a ScCu contact to Si (111), with interfacial Pd was studied in ML-r2SCAN, where its interfacial energy per unit area (γ_int) equals -0.71 J/m².
Within ML-r2SCAN+U, the (010) surface of YMnO(PO4) [P21/c] (from the bulk band edges) is found to have a valence band maximum below the vacuum level of 6.15 eV.
europium zinc tin phosphide (Eu2ZnSnP4) [R3m, no. 160] was studied in ML-r2SCAN, where its bulk resistivity at room temperature equals 74 μΩ·cm.
Within ML-r2SCAN, HfO2 covered by crystalline Zr3WC4 (remark: a learned potential made the glass) is found to have a work of separation W_sep without relaxation of 1.79 J/m².